ML estimates (not first-principles results).

| compound | space group | functional | estimated energy gap [eV] |
|---|---|---|---|
| Rb2BaBr4 | I-42d | ML-DFT-HSE06 | 5.61 |
| ScZr2Au4Sn4 | I-42m | ML-DFT-HSE06 | 0.09 |
| GaSBr | F-43m | ML-DFT-HSE06 | 3.21 |
| NiPt3Rh4S16 | C2/m | ML-DFT-HSE06 | 0.00 |
| LaCe2Y9P12 | Cmmm | ML-DFT-HSE06 | 0.00 |
| RaNC | I4mm | ML-DFT-HSE06 | 1.26 |
| Ar3Ga8CuSi2MoH12 | P1 | ML-DFT-HSE06 | 1.01 |
| Ga2Co2NiSbTe6 | I4mm | ML-DFT-HSE06 | 0.00 |
| Y2Ag2Te3Se | Cm | ML-DFT-HSE06 | 1.30 |
| NaHg3SiSe4Br3 | P3m1 | ML-DFT-HSE06 | 2.23 |
| strontium pyroniobate | C2/m | ML-DFT-HSE06 | 5.93 |
| Ca3P2O8 | I4122 | ML-DFT-HSE06 | 7.15 |